Estimated by a model fitted to DFT

- Pm-3m TmIn3(110) on R-3m RbSmSe2(10-14): estimated r2SCAN+rVV10 (remark: this method failed a lab check: work of separation) interface separation energy 0.8 J m⁻²
- Er2O2Se (0001) [P-3m1] with a PbSb2O6 (10-11) [P-31m] overlayer: estimated r2SCAN+rVV10 interface separation energy 1.3 J m⁻²
- ZnF2 (100) [P42/mnm] with a PtO2 (010) [Pnnm] overlayer: estimated r2SCAN+rVV10 interface separation energy 2.4 J m⁻²
- wurtzite-structured GaN (11−20)/Sr (001) interface: estimated r2SCAN+rVV10 (remark: this method failed its lab check) work of interfacial separation per unit area 1.6 J m⁻²